| compound | symmetry | method | result |
|---|---|---|---|
| Sr3TeO6 | P21/c | ML-r2SCAN | energy of the next conduction band above the lowest one 0.41 eV |
| monoclinic thallium scandium indium selenide Tl3Sc2InSe6 | C2/m | ML-r2SCAN+rVV10 | predicted direct band gap with SOC 0.93 eV |